At the ML-r2SCAN meta-GGA level, Cu2GeSe2S (Imm2, #44) shows a bulk modulus (K) of 72 GPa.
At the ML-r2SCAN meta-GGA level, AuMo3 (Pm-3n, #223) shows a Debye temp. (from avg. phonon frequency) of 299 K.